{"compound": "orthorhombic InLaO3", "space_group": "Pnma, #62", "system": "(100) facet", "method": "an ML model of the study of adsorption in HSE06+D4 (starting from r2SCAN's structures)", "energy change on hydrogen adsorption using the HSE06 hybrid functional with Grimme's D4 dispersion [eV]": -0.26}
{"compound": "Mg8As4P6O33", "space_group": "P21/c", "system": "(010) surface", "method": "an ML model of the study of adsorption in HSE06 (starting from r2SCAN+rVV10's structures)", "HSE06 ΔE_ads(O) [eV]": 3.40}
{"compound": "Ti3FeRu2", "space_group": "P4/mmm", "system": "(102) surface", "method": "ML-RPBE", "energy of hydrogen adsorption with the revised Perdew–Burke–Ernzerhof (RPBE) functional [eV]": -0.88}
{"compound": "tetragonal Ni2Zr3Ge", "space_group": "P4/mmm, #123", "system": "(001) facet", "method": "ML-r2SCAN", "r²SCAN adsorption energy of F [eV]": -2.35}
{"compound": "cubic AlAg2Ti", "space_group": "Fm-3m, #225", "system": "(110) facet", "method": "ML-r2SCAN", "NH3 adsorption energy using the regularized-restored SCAN (r²SCAN) functional [eV]": -1.23}
{"compound": "orthorhombic Zr2HfN", "space_group": "Cmcm, #63", "system": "(010) facet", "method": "ML-RPBE", "energy of hydrogen adsorption with the revised Perdew–Burke–Ernzerhof (RPBE) functional [eV]": -0.96}
{"compound": "monoclinic AuRu4GaTh2Nd", "space_group": "C2/m, #12", "system": "(100) facet", "method": "ML-RPBE", "energy of carbon adsorption with the revised Perdew–Burke–Ernzerhof (RPBE) functional [eV]": 2.23}
{"compound": "trigonal Bi4Pt3Se2", "space_group": "P3, #143", "system": "(10-11) facet", "method": "ML-RPBE", "energy of hydrogen adsorption with the revised Perdew–Burke–Ernzerhof (RPBE) functional [eV]": 0.05}
{"compound": "orthorhombic Cu6LaCa2", "space_group": "Imma, #74", "system": "(001) facet", "method": "ML-r2SCAN", "r²SCAN adsorption energy of H [eV]": -0.62}
{"compound": "hexagonal Fe3V", "space_group": "P-6m2, #187", "system": "(0001) facet", "method": "an ML model of the study of adsorption in HSE06 (starting from r2SCAN's structures)", "energy of adsorption of NH3 from the Heyd–Scuseria–Ernzerhof (HSE06) functional [eV]": -1.00}
{"compound": "orthorhombic Ca3Tm3P6Pd4", "space_group": "Cmcm, #63", "system": "(001) facet", "method": "ML-RPBE", "energy of hydrogen adsorption with the revised Perdew–Burke–Ernzerhof (RPBE) functional [eV]": -0.22}
{"compound": "orthorhombic CrTlLa2CO8", "space_group": "Pmm2, #25", "system": "(110) facet", "method": "ML-RPBE", "energy of oxygen adsorption with the revised Perdew–Burke–Ernzerhof (RPBE) functional [eV]": 1.93}
{"compound": "tetragonal AlReTi2", "space_group": "P4/mmm, #123", "system": "(001) facet", "method": "an ML model of the study of adsorption in HSE06+D4 (starting from r2SCAN's structures)", "energy change on nitrogen adsorption using the HSE06 hybrid functional with Grimme's D4 dispersion [eV]": -3.15}
{"compound": "RhInO3 perovskite", "system": "(122) facet", "method": "ML-RPBE", "OH adsorption energy (RPBE) [eV]": -0.13}
{"compound": "cubic HfNi4GeO8", "space_group": "F-43m, #216", "system": "(100) facet", "method": "ML-RPBE", "energy of nitrogen adsorption with the revised Perdew–Burke–Ernzerhof (RPBE) functional [eV]": 1.94}
{"compound": "cubic GaZnIrMn", "space_group": "F-43m, #216", "system": "(210) facet", "method": "ML-RPBE", "CO adsorption energy (RPBE) [eV]": -1.35}